Estimates for ideal, clean interfaces

Crystal & Method & Remark & Work of separation [J/m²] \\
\hline
TaB$_2$(10$\bar{1}$1)/cubic HfO$_2$(110) junction & ML-estimated r²SCAN+rVV10 & this method failed a lab check: work of separation & 1.62 \\
YCo$_5$(0001)/CeO$_2$(111) junction & ML-estimated r²SCAN+rVV10 & this method failed a lab check: work of separation & 2.24 \\
NbO(100)/BaMoO$_3$(100) junction & ML-estimated r²SCAN+rVV10 & - & 4.7 \\
Nb(110) [Im-3m] deposited on Rb2PtCl6(111) [Fm-3m] & ML-estimated r²SCAN+rVV10 & this method failed a lab check: work of separation & 2.06 \\
hexagonal La(0001)/MgB$_4$(001) junction & ML-estimated r²SCAN+rVV10 & this method failed a lab check: work of separation & 2.78 \\
Pm-3m BaSnO3(100) on C2/c Ba2ZnO3(001) & ML-estimated r²SCAN+rVV10 & - & 1.9 \\
NdTe(100)/TiSi$_2$(010) (Cmcm) junction & ML-estimated r²SCAN+rVV10 & - & 1.78 \\
Mo(110)/ZnTiO$_3$(0001) junction & ML-estimated r²SCAN+rVV10 & this method failed a lab check: work of separation & 1.7 \\
ScSi(010)/VIr$_3$(111) junction & ML-estimated r²SCAN+rVV10 & - & 3.52 \\
IrSi(011)/LuRh$_2$(100) junction & ML-estimated r²SCAN+rVV10 & - & 3.68 \\
TiB$_2$(0001)/CsICl$_2$(01$\bar{1}$2) junction & ML-estimated r²SCAN+rVV10 & this method failed a lab check: work of separation & 3.12 \\
P21/m NbSe3(001) on Pnma BaI2(101) & ML-estimated r²SCAN+rVV10 & this method failed a lab check: work of separation & 0.24 \\